Output of a DFT surrogate

ML-r2SCAN gives the (100) surface of RbPt5Nb2 [P4/mmm] a surface energy of 0.77 J/m2.